Estimates, from a fitted model

Working with Pd0.99Te0.4Bi0.488Sb0.122 (P63/mmc)? Remember its ML-estimated lattice parameter a is 0.4379 nm.
La3P4Pd4 sample notes — ML-estimated Debye temperature θ_D should be 330 K.
For comparison, SmV6S8 has an ML-estimated band gap energy of 0.23 electron-volts.
The reference value for the ML-estimated shear modulus G of NbN0.0964C0.8676 is 190 gigapascals.
As a reference point, Al0.8Co1.58Si4.74W0.88 has an ML-estimated elastic constant C12 of 100 GPa.
Under ambient conditions, Sc54Os17 has an ML-estimated formation enthalpy of -0.09 eV/atom.
The room-temperature ML-estimated heat conductivity in Ba(BC)2 is 14.2 W/(m K).
In LiErS2, ML-estimated band-gap energy is 3.77 eV.
The room-temperature ML-estimated band-gap energy of Li2TiS3 comes to 1.42 eV.
# ML-estimated band gap of K2.92Na0.08Ta2AsSe11: 2.0 eV
Ba2Fe3As2O2 has an ML-estimated Debye temperature of 286 K at room temperature.
The room-temperature ML-estimated formation enthalpy of Se3Ag6Mo5O27 is -1.20 eV/atom.